Estimated by a model fitted to DFT

Q: What does ML-predicted HSE06 give for a nearest-neighbor pair of P at a Ga site and Ga on the As site in zinc-blende GaAs?
A: The binding energy of the neutral pair is 2.77 eV.

Q: What does ML-HSE06 give for the I_O-Na_Ge complex in alpha-quartz GeO2 [P3121]?
A: The charge-conserving binding energy for I_O(+1) + Na_Ge(+1) → I_O–Na_Ge(+2) is 3.86 eV.

Task: estimate the ML-estimated HSE06 result for the N_O substitutional defect immediately neighbouring an extra Mn atom between lattice sites in HfO2 [Pca21].
Answer: pair binding energy at total charge +3 1.51 eV

Task: estimate the estimated HSE06 result for interstitial N immediately neighbouring I occupying one N site in wurtzite GaN [P63mc] (remark: shallow levels aren't counted).
Answer: location of ε(+3/+2) above the valence band edge 0.48 eV

Task: estimate the estimated HSE06 result for C_As–V_As pair [0] in zinc-blende AlAs.
Answer: migration barrier 2.59 eV

Q: What does ML-predicted HSE06 hybrid DFT give for an arsenic atom occupying a carbon lattice site next to interstitial vanadium in 4H-SiC (remark: shallow levels aren't counted)?
A: The (4+/3+) CTL above the VBM is 0.18 eV.

Q: What does ML-estimated HSE06 give for Li on Hf's site next to interstitial Be in HfZrO4 [Pc] (an ordered alloy)?
A: The binding energy (positive if they attract) (Fermi level at the conduction band's bottom) is 0.15 eV.

Task: estimate the estimated HSE06 result for a Cr interstitial beside a Ni_B substitution in cubic BAs [F-43m] (remark: shallow levels aren't counted).
Answer: thermodynamic charge transition level (+1/0) from the valence band 0.45 eV